At the ML-r²SCAN with HSE06 band edges level, the GaAs (110)/Ni5Ga3 interface (remark: this method failed a lab check) shows an electron Schottky barrier of 0.59 eV.

At the ML-HSE06 level, KNOF2 [Pnma, no. 62] shows a high-frequency dielectric constant of 2.07.

At the ML-r2SCAN level, Na4TeO5 (100) [C2/c, no. 15] (from the bulk band edges) shows an ionisation energy of 4.38 eV.

According to ML-r2SCAN, Mo3Si on GaP(001) has an interfacial energy γ of 1.27 J/m².

According to ML-PBEsol, the (001) surface of La3Nb5P6 [Amm2] has an electron work function of 2.58 eV.

According to ML-HSE06, Pt on P's site in CdP2 [P43212] (remark: further charges may be stable) has a (0/-1) acceptor level above the valence band of 1.08 eV.

At the ML-r2SCAN level, In as a dilute alloying solute in V (vanadium) [Pm-3n, no. 223] shows a solution enthalpy referenced to the pure solute element of 0.25 eV.

According to ML-r2SCAN, a neutral O vacancy in SrTcO3 [Pnma] (O-rich) has an energy of formation of 4.79 eV.

At the ML-r²SCAN+rVV10 with HSE06 band edges level, I4/mcm Ta2B(211) on F-43m ScNiSb(110) (remark: this method failed a lab check) shows an electron Schottky barrier of 0.18 eV.

According to ML-r²SCAN+rVV10, cubic ZrRh3 (110) on GaSe (0001) [P-6m2] (remark: this method failed a lab check) has an interfacial work of separation of 1.23 J/m².

According to ML-r²SCAN+rVV10 with HSE06 band edges, orthorhombic Sc2Te3 (001) grown on cubic AlP (110) has a valence-band offset (Sc2Te3 minus AlP) of 1.37 eV.

According to ML-r²SCAN+rVV10, rhombohedral Al2O3 (0001) on cubic YNiSb (110) (remark: this method failed a lab check) has an interfacial work of separation of 1.64 J/m².